Cu3PdSc4 (Pmmm, orthorhombic) / ML-r²SCAN / ratio of absorption cross-section to particle volume for a small sphere suspended in water at wavelengths of 700 to 1350 nm: 7.81 μm²/μm³
GeLaRu (Pnma, orthorhombic) / ML-r²SCAN / ratio of absorption cross-section to particle volume for a small sphere suspended in water at wavelengths of 700 to 1350 nm: 5.09 μm²/μm³
Cu9In6La10Sc5 (Fmmm, orthorhombic) / ML-r²SCAN / ratio of absorption cross-section to particle volume for a small sphere suspended in water at wavelengths of 700 to 1350 nm: 5.01 μm²/μm³
C6N3Ta8 (C2/m, monoclinic) / ML-r²SCAN / ratio of absorption cross-section to particle volume for a small sphere suspended in water at wavelengths of 700 to 1350 nm: 3.84 μm²/μm³